Estimates, from a fitted model

For each compound: ML-estimated highest zone-centre phonon frequency [cm⁻¹]; ML-estimated melting point [K]; ML-estimated rigidity [gigapascals]; ML-estimated atomic volume [Å³]; ML-estimated formation enthalpy [eV/atom]
AlYbW 340 1649 51 19.4 -0.18
Cs2AgTbCl6 (Fm-3m, no. 225) 290 966 11.0 31 -2.19
Pr2DyZr3TaO13 810 2260 77 13.2 -3.71
InFeAsO 480 1363 33.9 16.6 -0.87
Sc2TeO2 540 2037 47.2 16.4 -3.06
Tm3BO 570 2015 66 17.9 -1.50
Tc2P3 490 1711 121 14.2 -0.56
Ba2Ni3Se6O18 860 1157 27.9 14.4 -1.45